Neural-network predictions.

formula; method; remark; predicted optical band gap (Tauc) [eV]
amorphous B-Mg-O (cation ratio B:Mg = 76:24); ML-r²SCAN with HSE06's shift; "a learned potential made the glass; this method failed a lab check"; 7.2
amorphous Zr30B27Si26Ta17 oxide; ML-r²SCAN with HSE06's shift; "a learned potential made the glass; this method failed a lab check"; 5.3